Estimated by a model fitted to DFT

Task: estimate the surrogate HSE06 result for Ti on Si's site next to interstitial Na in 4H-SiC in P63mc.
Answer: binding energy Eb (energy released on pairing) for Ti_Si^{-1} + Na_i^{+1} -> (Ti_Si-Na_i)^{0} 0.93 eV

Task: estimate the ML-HSE06 result for the complex formed by a Li-on-Hf substitution and a Li-on-Hf substitution (Li_Hf–Li_Hf) in monoclinic hafnia.
Answer: binding energy Eb (energy released on pairing) for EF = Ev + Eg/2 -1.58 eV